These calculated values have been blurred a little, so none is exact

approximate HSE06 run on wurtzite GaN (P63mc), Be on Ga's site next to a vacancy of N finished: trap level Et − Ev (2+/0) = 0.98 eV
approximate HSE06 run on HfO2 (Pca21), Mg on Hf's site next to interstitial H (remark: the host may rearrange around Mg_Hf–H_i(+1); the host may rearrange around Mg_Hf(0)) finished: pairing energy (> 0 is attractive) for Mg_Hf⁰ + H_i⁺ -> (Mg_Hf-H_i)⁺ = 0.25 eV
approximate HSE06 run on β-trisilicon tetranitride, H interstitial next to the O interstitial finished: pairing energy (> 0 is attractive) for neutral pair from neutral constituents = 2.91 eV
approximate HSE06 run on α-aluminium oxide (No. 167), substitutional La impurity at the Al site next to a substitutional Ti impurity at the Al site finished: trap level Et − Ev (3+/2+) = -0.29 eV
approximate HSE06 run on 3C-SiC (F-43m), B on Si's site next to a vacancy of Si (remark: B_Si–v_Si can rearrange into a lower defect) finished: trap level Et − Ev (-/2-) = 2.13 eV
approximate HSE06 run on alpha-quartz silicon dioxide, substitutional Al impurity at the Si site next to a substitutional C impurity at the O site (remark: Al_Si–C_O(0) has rearranged away from the named sites) finished: pairing energy (> 0 is attractive) for neutral pair from neutral constituents = 2.21 eV
approximate HSE06 run on wurtzite aluminium nitride (No. 186), Al monovacancy next to the H interstitial (remark: v_Al can rearrange into a lower defect) finished: pairing energy (> 0 is attractive) for V_Al²⁻ + H_i⁺ -> (V_Al-H_i)⁻ = 4.43 eV